Surrogate-model predictions

At the ML-estimated r²SCAN+rVV10 level, P4/nmm InBi(102) on P63/mmc Ti2AlN(10-10) shows a work of separation (WoS) of 1.37 J m-2.
According to ML-estimated r²SCAN+rVV10, Fm-3m Ir2P(110) on Fm-3m Mg2Ge(110) (remark: this method failed a lab check: work of separation) has a work of separation (WoS) of 2.74 J m-2.